# Approximate values from a learned model (not first-principles results)

At the ML-r2SCAN+U shifted to the HSE06 gap level, rhombohedral Ba₃Ni₃PdO₈ (barium nickel palladium oxide) (R3̄m) shows a maximum theoretical PV efficiency for a 0.5-micrometer-thick absorber (direct absorption only) of 3 %. At the ML-r2SCAN+rVV10 shifted to the HSE06 gap level, orthorhombic KBr₅ (potassium bromide) (Amm2) shows a maximum theoretical PV efficiency for a 0.5-micrometer-thick absorber (direct absorption only) of 7 %. At the ML-r2SCAN+U shifted to the HSE06 gap level, PbCu2O4 (P4/mnc) shows a maximum theoretical PV efficiency for a 0.5-micrometer-thick absorber (direct absorption only) of 16 %. According to ML-r2SCAN shifted to the HSE06 gap, monoclinic Al₂SeI₄O₁₄ (C2/c) has a maximum theoretical PV efficiency for a 0.5-micrometer-thick absorber (direct absorption only) of 0 %. At the ML-r2SCAN+rVV10 shifted to the HSE06 gap level, monoclinic Ba₄TeSeS₂ (P2/m) shows a maximum theoretical PV efficiency for a 0.5-micrometer-thick absorber (direct absorption only) of 7 %. At the ML-r2SCAN+U shifted to the HSE06 gap level, CCr2O4 (Cm) shows a maximum theoretical PV efficiency for a 0.5-micrometer-thick absorber (direct absorption only) of 9 %. According to ML-r2SCAN+rVV10 shifted to the HSE06 gap, Sc2SnO5 (Pbcn) has a maximum theoretical PV efficiency for a 0.5-micrometer-thick absorber (direct absorption only) of 0 %. At the ML-r2SCAN+U shifted to the HSE06 gap level, Ba2ZrMoO6 (I4/mmm) shows a maximum theoretical PV efficiency for a 0.5-micrometer-thick absorber (direct absorption only) of 2 %. At the ML-r2SCAN+rVV10 shifted to the HSE06 gap level, Rb6HBr2F3 (C2/m) shows a maximum theoretical PV efficiency for a 0.5-micrometer-thick absorber (direct absorption only) of 0 %. According to ML-r2SCAN+U+rVV10 shifted to the HSE06 gap, monoclinic Sc₇Br₁₆ (scandium bromide) (P2₁) has a maximum theoretical PV efficiency for a 0.5-micrometer-thick absorber (direct absorption only) of 24 %. At the ML-r2SCAN shifted to the HSE06 gap level, monoclinic Li₅LuCu₈O₁₆ (lithium lutetium copper oxide) (P2₁/m) shows a maximum theoretical PV efficiency for a 0.5-micrometer-thick absorber (direct absorption only) of 19 %. According to ML-r2SCAN+rVV10 shifted to the HSE06 gap, orthorhombic SbOF (antimony(III) oxyfluoride) (Pna2₁) has a maximum theoretical PV efficiency for a 0.5-micrometer-thick absorber (direct absorption only) of 0 %. At the ML-r2SCAN+rVV10 shifted to the HSE06 gap level, ScInTeS (R3m) shows a maximum theoretical PV efficiency for a 0.5-micrometer-thick absorber (direct absorption only) of 3 %. According to ML-r2SCAN+rVV10 shifted to the HSE06 gap, monoclinic C₆H₇BrO₃ (C2/m) has a maximum theoretical PV efficiency for a 0.5-micrometer-thick absorber (direct absorption only) of 0 %. At the ML-r2SCAN+rVV10 shifted to the HSE06 gap level, orthorhombic Ca₂OSe (Pnma) shows a maximum theoretical PV efficiency for a 0.5-micrometer-thick absorber (direct absorption only) of 1 %. At the ML-r2SCAN+rVV10 shifted to the HSE06 gap level, triclinic C₅H₆ClS₃O₂ (P1̄) shows a maximum theoretical PV efficiency for a 0.5-micrometer-thick absorber (direct absorption only) of 9 %. According to ML-r2SCAN+U shifted to the HSE06 gap, triclinic CsMn(CO₃)₂ (P1̄) has a maximum theoretical PV efficiency for a 0.5-micrometer-thick absorber (direct absorption only) of 3 %. According to ML-r2SCAN+rVV10 shifted to the HSE06 gap, orthorhombic KPbPaS₄ (potassium lead protactinium sulfide) (Imma) has a maximum theoretical PV efficiency for a 0.5-micrometer-thick absorber (direct absorption only) of 6 %. According to ML-r2SCAN+rVV10 shifted to the HSE06 gap, tetragonal ThSeO (P4/nmm) has a maximum theoretical PV efficiency for a 0.5-micrometer-thick absorber (direct absorption only) of 14 %. According to ML-r2SCAN+rVV10 shifted to the HSE06 gap, triclinic CsCeBeTl₂GeCl₉ (P1̄) has a maximum theoretical PV efficiency for a 0.5-micrometer-thick absorber (direct absorption only) of 6 %. According to ML-r2SCAN shifted to the HSE06 gap, orthorhombic Gd₇YO₁₂ (gadolinium yttrium oxide) (I2₁2₁2₁) has a maximum theoretical PV efficiency for a 0.5-micrometer-thick absorber (direct absorption only) of 0 %. According to ML-r2SCAN+rVV10 shifted to the HSE06 gap, tetragonal Cs₂TeI₄Cl₂ (I4/mmm) has a maximum theoretical PV efficiency for a 0.5-micrometer-thick absorber (direct absorption only) of 9 %. According to ML-r2SCAN shifted to the HSE06 gap, monoclinic KPaO₂S (Pm) has a maximum theoretical PV efficiency for a 0.5-micrometer-thick absorber (direct absorption only) of 0 %. According to ML-r2SCAN+rVV10 shifted to the HSE06 gap, tetragonal K₅Se₃ (potassium selenide) (I4/m) has a maximum theoretical PV efficiency for a 0.5-micrometer-thick absorber (direct absorption only) of 6 %.